A fitted model's guesses for materials that may not exist

1. La6As3PSe2 (C2/m): ML-r²SCAN+rVV10 density of states at the Fermi level 0.317 per eV per atom